According to ML-r²SCAN+rVV10 with HSE06 band edges, ML ZrS$_2$ in contact with Zr (0001) (remark: this method failed a lab check) has an electron barrier of 0.6 eV.
At the ML-DFT (r2SCAN) level, a-Y$_{0.74}$Al$_{0.1}$Hf$_{0.08}$Zr$_{0.08}$O$_{1.31}$N$_{0.18}$ (remark: a learned potential made the glass) shows a static dielectric constant of 19.
At the ML-DFT (r2SCAN) level, orthorhombic WCu$_{24}$Au$_7$ (space group #44) shows a formation energy of 0.1 eV/atom.
According to an ML model of a dielectric-dependent hybrid+SOC, the PbZr$_x$Sn$_{1-x}$O$_3$ (x = 0.25)–BaSnO$_3$ heterointerface, coherently strained to (001)-oriented PrScO$_3$ (remark: this method failed a lab check) has a hole barrier from the first layer into the second of 1.1 eV.
At the ML-DFT (r2SCAN) level, the monoclinic W$_6$Mo$_3$Cr (102) surface (space group #11) shows a surface energy of 3.5 J/m2.
At the ML-r²SCAN+rVV10 level, trigonal KAgTe$_2$ (space group #143) shows a bulk modulus of 22 GPa.
At the ML model of the study of a defect (r²SCAN, against HSE06's band edges, with one trapped carrier's self-interaction removed) level, interstitial C ($\mathrm{C_{i}}$) in tetragonal CuZn$_2$AlSe$_4$ (space group #121) (remark: further charges may be stable) shows a defect's formation energy in mid-gap, under the growth that favours it of 4.8 eV.
According to an ML model of a dielectric-dependent hybrid+SOC, the Ca$_{0.5}$Pb$_{0.5}$Zr$_{0.75}$Sn$_{0.25}$O$_3$–CaZr$_x$Sn$_{1-x}$O$_3$ (x = 0.25) heterointerface, coherently strained to (001)-oriented AgTaO$_3$ (remark: this method failed a lab check) has an electron barrier from the first layer into the second of -0.3 eV.
At the ML-r²SCAN+rVV10 level, triclinic Li$_4$PbFeO$_6$ (space group #1) (remark: without LO-TO splitting) shows a highest zone-center phonon of 622 cm-1.
According to ML-DFT (r2SCAN), a Ti$_3$Ca/a-ZrO$_2$ stack (remark: a learned potential made the glass) has a unrelaxed work of separation of 3.7 J/m².
At the ML-hybrid DFT (HSE06) level, monoclinic NaGdBr$_4$ (space group #13) shows an estimated band gap of 4.9 eV.
At the ML-r²SCAN+rVV10 level, amorphous Sb22Ga9Se34Te35 (remark: a learned potential made the glass) shows a Young's modulus of 21 GPa.